Machine-learning estimates, not calculations

ML-HSE06 predicts that the 1NN complex of interstitial N with the Te_Si substitutional defect in 4H-SiC has a binding energy (positive if they attract) (Te_Si(0) + N_i(-1) → Te_Si–N_i(-1)) of 0.69 eV.

ML-predicted HSE06 predicts that B interstitial carrying total charge -1 in InGaAs2 in P-4m2 (ordered zinc-blende) has an energy barrier for diffusion (excluding formation) of 1.09 eV.

ML-estimated HSE06 predicts that the Be_Ge-Si_Ge complex in quartz-type GeO2 has a binding energy (positive if they attract) (Be_Ge(0) + Si_Ge(0) → Be_Ge–Si_Ge(0)) of 0.28 eV.

ML-r2SCAN predicts that the Fe_Ga–V_Ga complex [+2] in wurtzite GaN has a diffusion barrier of 2.78 eV.

estimated HSE06 predicts that a complex of a Li atom at an interstitial site and a Ni interstitial in cubic Y2O3 in Ia-3 (remark: shallow levels aren't counted) has a transition level above valence band (+2/+1) of 2.78 eV.

surrogate HSE06 predicts that the nearest-neighbour pair of the Re_Al substitutional defect and substitutional Mg on the Al site in wurtzite AlN in P63mc has a defect-pair binding energy for Mg_Al(-1) + Re_Al(0) → Mg_Al–Re_Al(-1) of 0.13 eV.

ML-estimated HSE06 predicts that the Ga_Zn-Mg_In pair in InGaZnO4 in P2/m (an ordered alloy) has a binding energy (positive if they attract) (Ga_Zn(+1) + Mg_In(-1) → Ga_Zn–Mg_In(0)) of 0.35 eV.

ML-HSE06 gives a nearest-neighbor pair of an O_i interstitial and substitutional Y on the Zr sublattice in HfZrO4 in Pc (an ordered alloy) (remark: shallow levels aren't counted) a (-1/-3) level measured from the valence band maximum of 2.4 eV.

ML-predicted r2SCAN predicts that interstitial Ni diffusion in In2O3 in Ia-3 (bixbyite, charge +3) has a long-range migration barrier of 1.1 eV.

ML-estimated r2SCAN predicts that Cd migration by the vacancy mechanism in Al2O3 in R-3c (corundum, on Al's site, paired with a vacancy of Al, charge -4) has a kinetic barrier to long-range diffusion of 2.39 eV.

ML-HSE06 predicts that a complex of S replacing an O atom and Sc on the Hf site in o-HfO2 in Pca21 has a neutral binding energy of 1.34 eV.

ML-HSE06 predicts that a complex of gallium replacing a molybdenum atom and yttrium in place of one molybdenum atom in molybdenite (MoS2) in P63/mmc has a complex binding energy with E_F at the valence band's top of 0.65 eV.